Predictions of a model fitted to DFT for materials that may not exist (not first-principles results)

* Lu1 O4 Ta1 (space group C2/c, monoclinic), interstitial Ta (Taᵢ): ML-DD-RSH-CAM (remark: further charges may be stable) transition level above valence band (0/-1) 5.5 eV